Machine-learning estimates, not calculations

Crystal & Symmetry & System & Functional & Result \\
\hline
HfO2 & Pca21 & In on Hf's site next to interstitial Na & ML-estimated DFT-HSE06 & pair binding energy for Fermi energy at mid-gap (positive means attraction) 0.42 eV \\
3C-SiC & - & pair made of a Ga substitutional on C and an interstitial F atom & estimated DFT-HSE06 & pair binding energy for Fermi energy at mid-gap (positive means attraction) 0.98 eV \\
α-Al$_2$O$_3$ & - & pair made of a Cl substitutional on O and an interstitial Cu atom & ML-estimated DFT-HSE06 & pair binding energy for Cl$_{O}^{+1}$ + Cu$_{i}^{+3}$ -> (Cl$_{O}$-Cu$_{i}$)$^{+4}$ (positive means attraction) -0.77 eV \\